Properties predicted by machine learning for materials that may not exist (not calculations)

formula & space group & case & functional & median free path of the heat carriers [nm] \\
\hline
MgInScTe₂Se & Cmcm, #63 & temp. 300 K & ML-r²SCAN+rVV10 & 4 \\
SrCa₂MnNiO₆ & R3̄c, #167 & temp. 300 K & ML-r²SCAN+U & 11 \\
SrMgGa₂Fe₂O₈ & C2, #5 & temp. 300 K & ML-r²SCAN+U & 18 \\
AgRhGeS₄ & Imma, #74 & temp. 300 K & ML-r2SCAN & 73 \\
Ca₃TbRhO₆ & R3̄c, #167 & temp. 300 K & ML-r2SCAN & 11 \\
KCaSb & P4/nmm, #129 & temp. 300 K & ML-r²SCAN+rVV10 & 17 \\
calcium molybdate & P1̄, #2 & temp. 300 K & ML-r2SCAN & 11 \\
Zn2GaN3 & P-1 & at 300 K & ML-r2SCAN & 158 \\
Mg₂ZnS₃ & Pnma, #62 & temp. 300 K & ML-r²SCAN+rVV10 & 93 \\
Ba₇PbO₈ & R3m, #160 & temp. 300 K & ML-r2SCAN & 7 \\
TiSeS & P3m1, #156 & temp. 300 K & ML-r²SCAN+rVV10 & 59 \\
Co(CrO₄)₂ & C2/m, #12 & temp. 300 K & ML-r²SCAN+U+rVV10 & 12 \\
NbGaCr₄O₈ & F4̄3m, #216 & temp. 300 K & ML-r2SCAN & 88 \\
Gd2Zn2GeO7 & P-421m & at 300 K & ML-r2SCAN & 35 \\
FeSc2PuS8 & R3m & at 300 K & ML-r²SCAN+U & 33 \\
Hf₃ZrNb₂O₈ & Fdd2, #43 & temp. 300 K & ML-r²SCAN+U & 97 \\